These calculated values have been blurred a little, so none is exact

Task: estimate the approximate hybrid DFT (HSE06) result for a titanium–vacancy defect pair (Ti_Hf–V_O) in HfO2 (space group Pca2_1, orthorhombic).
Answer: binding energy (positive if they attract) (Ti_Hf(-2) + v_O(-2) → Ti_Hf–v_O(-4)) 0.12 eV